Estimates for ideal, clean interfaces

GaAs(110) with a ZrGe(110) overlayer
functional: ML-predicted r2SCAN+rVV10
remark: this method failed a lab check: work of separation
separation work: 1.47 J/m^2